Surrogate-model predictions

{"compound": "polar orthorhombic HfO2", "system": "1NN complex of Li at a site normally held by Hf with one Mn atom in an interstitial position", "method": "ML-predicted HSE06", "remark": "shallow levels aren't counted", "transition level above valence band (-1/-2) [eV]": 3.7}
{"compound": "monoclinic ZrO2", "system": "F_O substitutional defect adjacent to the Mn_i defect", "method": "ML-estimated HSE06", "remark": "shallow levels aren't counted", "transition level above valence band (+3/+2) [eV]": 2.49}
{"compound": "4H-SiC", "system": "S on the C sublattice immediately neighbouring Cl on the C sublattice", "method": "estimated HSE06", "remark": "shallow levels aren't counted", "ε(+3/+1) above the valence band maximum [eV]": 1.87}